Crystal & Space group & Functional & Magnetic moment [μB/atom] \\
\hline
SrCa18Pd20 & R-3m & ML-r2SCAN meta-GGA & 0.000 \\
rhombohedral strontium orthostannate (Sr$_{2}$SnO$_{4}$) & R$\bar{3}$ & ML-HSE06 hybrid DFT & 0.000 \\
cubic Zn$_{26}$AlSbSe$_{26}$ & F$\bar{4}$3m & ML-HSEsol & 0.000 \\
tetragonal HfTa$_{4}$Mo & P4/mmm & ML-DFT (PBEsol) & 0.000 \\
monoclinic Sr$_{3}$Th$_{2}$NpN$_{6}$ & C2/m & ML-r2SCAN meta-GGA & 0.171 \\
tetragonal Sc$_{3}$Y$_{2}$Cu & P4/mmm & ML-r2SCAN meta-GGA & 0.008 \\
tetragonal Mg$_{8}$Au & I4/mmm & ML-r2SCAN meta-GGA & 0.000 \\
orthorhombic Al$_{3}$Zr$_{5}$ & Pmm2 & ML-r2SCAN meta-GGA & 0.001 \\